Estimates from a network trained on simulations for real and hypothetical materials.

Calculations on Sc$_{8}$IrCo$_{2}$ (Fm$\bar{3}$m) with ML-r2SCAN meta-GGA yield an unscreened plasma frequency of 1.58 eV.